* amorphous Hf40Al33Ta27 oxide: ML-r²SCAN+rVV10 (remark: a learned potential made the glass) material density 7.39 g/cc